# Approximate values from a learned model for known or invented materials (not first-principles results)

| Formula | Symmetry | System | Functional | Remark | Result |
|---|---|---|---|---|---|
| ScZrGe | P4/nmm | - | ML-r2SCAN | - | R<sub>min</sub> at the reflectivity dip 44.5 % |
| Al<sub>4</sub>ZnCo | Ibam | - | ML-r2SCAN | - | ε<sub>2</sub>^inter(1 eV) 35.3 |
| Zr<sub>3</sub>Ge<sub>2</sub>Bi | I-4m2 | - | ML-r2SCAN | - | Young modulus 140 GPa |
| Ra<sub>3</sub>Ba<sub>3</sub>Se<sub>2</sub>O<sub>12</sub> | P-1 | - | ML-r2SCAN | - | vibrational contribution to the free energy at 100 K 49.1 meV per atom |
| Er<sub>14</sub>Te<sub>7</sub>MoO<sub>17</sub> | P-3m1 | - | ML-r2SCAN | - | largest gap in the phonon spectrum 24 cm⁻¹ |
| Tl<sub>4</sub>SnSb<sub>4</sub>Se | P-4m2 | - | ML-r²SCAN+rVV10 | - | cell volume per atom 34.0 A^3/atom |
| ScCsS<sub>2</sub> | R-3m | - | ML-r²SCAN+rVV10 | - | elastic constant C<sub>44</sub> 29.4 GPa |
| ordered Hg<sub>0.5</sub>Cd<sub>0.5</sub>S | Pna2<sub>1</sub> | N dopant on a S site (NS), under the most favorable growth conditions for the defect | ML-r²SCAN+rVV10 with HSE06 band edges | further charges may be stable | formation energy (charge +2, Fermi level at VBM) 3.43 eV |